Output of a DFT surrogate for possibly hypothetical materials (not calculations)

ML-r2SCAN+rVV10 predicts that the PtCoO<sub>2</sub>(01-12) (R-3m)/TaBO<sub>4</sub>(100) (I4<sub>1</sub>/amd) interface, coincidence cell 2 (remark: this method failed a lab check) has a work of separation of 1.24 J/m².
ML-HSE06 + SOC predicts that the Si<sub>0.5</sub>Ge<sub>0.5</sub>/Si<sub>0.9375</sub>Ge<sub>0.0625</sub> heterojunction, pseudomorphic on Si<sub>0.75</sub>Ge<sub>0.25</sub>(001) (remark: this method failed a lab check) has an E<sub>c</sub>(second layer) - E<sub>c</sub>(first layer) of -0.29 eV.
ML-r2SCAN+rVV10 predicts that Li2BaMgTe3 in P21 (remark: without LO-TO splitting) has an ω<sub>max</sub>(Γ) of 357 cm^-1.
ML-r2SCAN+rVV10 with HSE06 band edges predicts that Pm-3m NdB6(111) on Fd-3m ZnGa2O4(111) (remark: this method failed a lab check; 4f levels left out) has an n-type Schottky barrier height of 0.07 eV.
ML-r2SCAN gives O<sub>17</sub>Sn<sub>2</sub>V<sub>3</sub>W<sub>2</sub> in P2<sub>1</sub>/c (remark: without LO-TO splitting) an ω<sub>max</sub>(Γ) of 1006 cm^-1.
ML-r2SCAN+rVV10 with HSE06 band edges predicts that a film of SrO<sub>2</sub>(001) (I4/mmm) on ZnIn<sub>2</sub>Te<sub>4</sub>(100) (I-4) has an E<sub>v</sub>(film) - E<sub>v</sub>(substrate) of -0.22 eV.
ML-r2SCAN+rVV10 gives CaMgBi2O5 in P-3m1 an E<sub>form</sub> of -2.05 eV per atom.
ML-r2SCAN+rVV10 with HSE06 band edges gives the point defect S<sub>i</sub> in NaS<sub>2</sub>Tm in R-3m (optimal growth conditions for forming the defect) (remark: further charges may be stable) an E<sub>form</sub> (E<sub>F</sub> at midgap) of 1.79 eV.
ML-r2SCAN+rVV10 with HSE06 band edges predicts that Ir(111) on CaO(001) has an n-type Schottky barrier height of 3.26 eV.
ML-HSE06 gives Sr4TaN4 in P-1 an estimated band gap of 0.07 eV.
ML-r2SCAN+rVV10 with HSE06 band edges predicts that Th(100) (Fm-3m)/GaN(10-10) (P6<sub>3</sub>mc) (remark: this method failed a lab check) has an n-type Schottky barrier height of 0.92 eV.
ML-r2SCAN+rVV10 with HSE06 band edges gives a film of CaSO<sub>4</sub>(001) (Cmcm) on NiF<sub>2</sub>(110) (P4<sub>2</sub>/mnm) an E<sub>v</sub>(film) - E<sub>v</sub>(substrate) of 0.16 eV.
ML-r2SCAN with hybrid band edges gives amorphous NiMgO2 on GaN (remark: a learned potential made the glass; this method failed a lab check) a conduction band offset (CBO, the insulator relative to the semiconductor) of 1.05 eV.
ML-r2SCAN+U gives Na3UI2F6 in C2/m an E<sub>form</sub> of -2.89 eV per atom.
ML-HSE06 predicts that the Li<sub>5</sub>P<sub>3</sub>Sn(011) surface in C2/c (from the bulk band edges) has an ionization energy of 4.04 eV.
an ML model of a learned potential predicts that amorphous As72Sc25Ta3 oxynitride with 36% N has a mass density of 4.33 g cm⁻³.